Estimates from a network trained on simulations for possibly hypothetical materials (not calculations).

We ran ML-HSE06 + SOC on In0.5625Ga0.4375As/InP on In0.75Ga0.25P(110) (remark: this method failed a lab check) and found that its conduction band lineup (InP measured from In0.5625Ga0.4375As) is 0.28 eV. When the junction between In0.625Al0.3125Ga0.0625P and Ga0.375Al0.625As, pseudomorphic on Ge(110) is calculated with ML-HSE06 + SOC (remark: this method failed a lab check), the conduction band lineup (Al0.625Ga0.375As measured from In0.625Al0.3125Ga0.0625P) is 0.08 eV. When the junction between Si0.53125Ge0.34375Sn0.125 and MgSe, pseudomorphic on Si0.96875Ge0.03125(001) is calculated with ML-HSE06 + SOC (remark: this method failed a lab check), the conduction band lineup (MgSe measured from Si0.53125Ge0.34375Sn0.125) is 0.27 eV. We ran ML-HSE06 + SOC on the junction between Ge0.875Si0.125 and Ga0.25In0.75As, pseudomorphic on Hg0.3125Mg0.6875Se(110) (remark: this method failed a lab check) and found that its conduction band lineup (In0.75Ga0.25As measured from Si0.125Ge0.875) is -0.05 eV. We ran ML-HSE06 + SOC on Si0.28125Ge0.71875/In0.5625Al0.125Ga0.3125As0.5Sb0.5 on In0.5Al0.5As(001) (remark: this method failed a lab check) and found that its conduction band lineup (In0.5625Al0.125Ga0.3125As0.5Sb0.5 measured from Si0.28125Ge0.71875) is 0.18 eV. When the junction between GaSb0.4375As0.5625 and Al0.4375In0.5625As, pseudomorphic on InP(110) is calculated with ML-HSE06 + SOC (remark: this method failed a lab check), the conduction band lineup (In0.5625Al0.4375As measured from GaAs0.5625Sb0.4375) is 0.05 eV. We ran ML-HSE06 + SOC on the junction between Zn0.8125Cd0.1875Se0.3125Te0.6875 and Ga0.1875Al0.8125Sb, pseudomorphic on Hg0.0625Cd0.9375Se(110) (remark: this method failed a lab check) and found that its conduction band lineup (Al0.8125Ga0.1875Sb measured from Zn0.8125Cd0.1875Se0.3125Te0.6875) is 0.52 eV. When the junction between Ga0.3125In0.6875As and Hg0.25Zn0.25Cd0.0625Mg0.4375Se, pseudomorphic on InP(001) is calculated with ML-HSE06 + SOC (remark: this method failed a lab check), the conduction band lineup (Hg0.25Zn0.25Cd0.0625Mg0.4375Se measured from In0.6875Ga0.3125As) is 0.38 eV.